# Estimates from a network trained on simulations

With ML-DFT (r2SCAN), we obtain for amorphous Ti₅₈W₃₈Co₄ alloy (at.%) (remark: a learned potential made the glass) a volumetric mass density of 10.10 g/cm³.

With ML-r²SCAN+rVV10, we obtain for a-B₀.₅₁Si₀.₄₉O₀.₄₆₁N₀.₈₅₆ (remark: a learned potential made the glass) a volumetric mass density of 2.44 g/cm³.

With ML-DFT (r2SCAN), we obtain for amorphous Zr₆₈Ga₃₂ alloy (at.%) (remark: a learned potential made the glass) a volumetric mass density of 6.59 g/cm³.

With ML-r²SCAN+rVV10, we obtain for a-(Y₂O₃)₀.₃₄₂(HfO₂)₀.₆₅₈ (remark: a learned potential made the glass) a volumetric mass density of 7.33 g/cm³.

Calculations on amorphous Zr42W58 with ML-DFT (r2SCAN) (remark: a learned potential made the glass) yield a volumetric mass density of 12.68 g/cm³.

With ML-r²SCAN+rVV10, we obtain for a-Ta₈P₈Se₈₄ (at.%) (remark: a learned potential made the glass) a volumetric mass density of 4.41 g/cm³.

With ML-r²SCAN+rVV10, we obtain for amorphous La34Zr28Hf26Mg12 oxide (remark: a learned potential made the glass) a volumetric mass density of 6.60 g/cm³.

Calculations on amorphous Si71Te29 oxide with ML-r²SCAN+rVV10 (remark: a learned potential made the glass) yield a volumetric mass density of 3.33 g/cm³.